Machine-learning estimates, not calculations

{"formula": "LaRh2(110) [Fd-3m] on top of Ho2O3(110) [Ia-3]", "xc": "ML-r2SCAN+rVV10", "remark": "this method failed a lab check: work of separation", "work of separation [J/m²]": 1.85}
{"formula": "Ru2B3(10-10) [P63/mmc] on top of AuI(001) [P42/ncm]", "xc": "ML-r2SCAN+rVV10", "remark": "this method failed a lab check: work of separation", "work of separation [J/m²]": 0.78}
{"formula": "Ca(001) on B-ended W2B(001) (CuAl2 structure)", "xc": "ML-r2SCAN+rVV10", "remark": "this method has passed no lab check, and failed one on pairs that react", "work of separation [J/m²]": 2.44}
{"formula": "CuSe2(101) [Pnnm] on top of AuZn(100) [Pm-3m]", "xc": "ML-r2SCAN+rVV10", "work of separation [J/m²]": 1.68}
{"formula": "Zr3O(0001) [R-3c] on top of MoO2(100) [P42/mnm]", "xc": "ML-r2SCAN+rVV10", "work of separation [J/m²]": 4.11}
{"formula": "Pm-3m NdZn(110) on P63mc CdSe(11-20)", "xc": "ML-r2SCAN+rVV10", "remark": "this method failed a lab check: work of separation", "work of separation [J/m²]": 1.4}
{"formula": "F-43m InAs(110) on P212121 BaSiO3(001)", "xc": "ML-r2SCAN+rVV10", "work of separation [J/m²]": 0.41}
{"formula": "GdGaO3(100) [Pnma] on top of Si2N2O(110) [Cmc21]", "xc": "ML-r2SCAN+rVV10", "work of separation [J/m²]": 2.12}
{"formula": "P63/mmc Nb2GaC(0001) on C2/m Sr2Ru3O10(100)", "xc": "ML-r2SCAN+rVV10", "work of separation [J/m²]": 4.61}
{"formula": "YPd3(100) [Pm-3m] on top of Cu(110) [Fm-3m]", "xc": "ML-r2SCAN+rVV10", "work of separation [J/m²]": 3.3}
{"formula": "LaMg(110) [Pm-3m] on top of KH(110) [Fm-3m]", "xc": "ML-r2SCAN+rVV10", "remark": "this method failed a lab check: work of separation", "work of separation [J/m²]": 0.88}
{"formula": "Pb(111) [Fm-3m] on top of TaB2(10-12) [P6/mmm]", "xc": "ML-r2SCAN+rVV10", "work of separation [J/m²]": 2.24}
{"formula": "Pnma Pt3Ge2(100) on R-3m LiPb(11-20)", "xc": "ML-r2SCAN+rVV10", "work of separation [J/m²]": 2.16}
{"formula": "NiMnSb(110) [F-43m] on top of As2S3(010) [P21/c]", "xc": "ML-r2SCAN+rVV10", "remark": "this method failed a lab check: work of separation", "work of separation [J/m²]": 1.27}
{"formula": "Fe3O4(100) [Fd-3m] on top of PdAs2(100) [Pa-3]", "xc": "ML-r2SCAN+rVV10", "work of separation [J/m²]": 1.78}
{"formula": "P4/mmm FePt(001) on P63/mmc MoS2(0001)", "xc": "ML-r2SCAN+rVV10", "remark": "this method failed a lab check: work of separation", "work of separation [J/m²]": 1.79}
{"formula": "Ni3Si(100) [Pm-3m] on top of MgAg(110) [Pm-3m]", "xc": "ML-r2SCAN+rVV10", "work of separation [J/m²]": 3.23}
{"formula": "P63/mmc WS2(0001) on F-43m InAs(110)", "xc": "ML-r2SCAN+rVV10", "work of separation [J/m²]": 0.26}
{"formula": "Cmcm CrB(010) on P-3m1 CaZn2P2(0001)", "xc": "ML-r2SCAN+rVV10", "remark": "this method failed a lab check: work of separation", "work of separation [J/m²]": 2.44}
{"formula": "TiTc(100) [Pm-3m] on top of Ag(100) [Fm-3m]", "xc": "ML-r2SCAN+rVV10", "work of separation [J/m²]": 2.62}
{"formula": "LaPd3(100) [Pm-3m] on top of ThCl4(001) [I41/amd]", "xc": "ML-r2SCAN+rVV10", "remark": "this method failed a lab check: work of separation", "work of separation [J/m²]": 0.93}
{"formula": "W(110) on CaTiO3(100) (orthorhombic perovskite structure)", "xc": "ML-r2SCAN+rVV10", "remark": "this method failed a lab check: a work of adhesion's change between two substrates", "work of separation [J/m²]": 1.96}
{"formula": "NaCl(100) [Fm-3m] on top of Ag3PO4(100) [P-43n]", "xc": "ML-r2SCAN+rVV10", "work of separation [J/m²]": 0.53}
{"formula": "TiIr3(110) [Pm-3m] on top of Ti2N(110) [P42/mnm]", "xc": "ML-r2SCAN+rVV10", "work of separation [J/m²]": 5.81}
{"formula": "P-421c Pd4S(100) on Pm-3m ScAl3(111)", "xc": "ML-r2SCAN+rVV10", "work of separation [J/m²]": 4.3}
{"formula": "Al(001)–CaO(110) (rock salt type) interface", "xc": "ML-r2SCAN+rVV10", "remark": "this method failed a lab check: a work of adhesion's change between two substrates", "work of separation [J/m²]": 1.82}
{"formula": "Ba(110)–Sr-terminated SrMoO3(001) (cubic perovskite type) interface", "xc": "ML-r2SCAN+rVV10", "remark": "this method has passed no lab check, and failed one on pairs that react", "work of separation [J/m²]": 0.85}
{"formula": "P63mc ZnO(11-20) on F-43m LiAlSi(110)", "xc": "ML-r2SCAN+rVV10", "work of separation [J/m²]": 1.47}
{"formula": "Sn(100) [I41/amd] on top of ThRh3(111) [Pm-3m]", "xc": "ML-r2SCAN+rVV10", "work of separation [J/m²]": 3.08}
{"formula": "P63/mmc Zn(0001) on F-43m GaAs(111)B", "xc": "ML-r2SCAN+rVV10", "remark": "this method failed a lab check: work of separation", "work of separation [J/m²]": 1.28}
{"formula": "P6/mmm YCu5(11-21) on Pnnm PtO2(100)", "xc": "ML-r2SCAN+rVV10", "remark": "this method failed a lab check: work of separation", "work of separation [J/m²]": 4.23}
{"formula": "BiAlO3(11-20) [R3c] on top of SrMnO3(110) [Pm-3m]", "xc": "ML-r2SCAN+rVV10", "work of separation [J/m²]": 3.06}